Surrogate-model predictions

Q: What does ML-r2SCAN+rVV10 give for the V₃Ge (100) (Pm3̄n)/MgAu (100) (Pm3̄m) interface?
A: The interfacial work of separation is 3.1 J/m².

Task: estimate the ML-r2SCAN+rVV10 result for Cmcm CaAg(010) on P6/mmm TiB2(0001).
Answer: interfacial work of separation 2.6 J/m²

Q: What does ML-r2SCAN+rVV10 give for the ScAl₃ (110) (Pm3̄m)/Nb₃Si₂ (110) (P4/mbm) interface?
A: The interfacial work of separation is 3.5 J/m².

Q: What does ML-r2SCAN+rVV10 give for P63/mmc Nd(0001) on Pm-3m LaPd3(111)?
A: The interfacial work of separation is 2.4 J/m².

Q: What does ML-r2SCAN+rVV10 give for the BeSe (100) (F4̄3m)/HfZrO₄ (001) (P2₁) [ferroelectric hafnia (100)] interface?
A: The interfacial work of separation is 2.2 J/m².

Q: What does ML-r2SCAN+rVV10 give for the CaO (100) (Fm3̄m)/GaGeTe (0001) (R3̄m) interface?
A: The interfacial work of separation is 0.3 J/m².

Task: estimate the ML-r2SCAN+rVV10 result for the N-terminated Ti₃AlN (001) (antiperovskite structure)–Hf (0001) interface (remark: this method has passed no lab check, and failed one on pairs that react).
Answer: interfacial work of separation 3.7 J/m²

Task: estimate the ML-r2SCAN+rVV10 result for the Zr₃Te (110) (I4̄)/Cu₃Sn (021) (Pmmn) interface.
Answer: interfacial work of separation 3.3 J/m²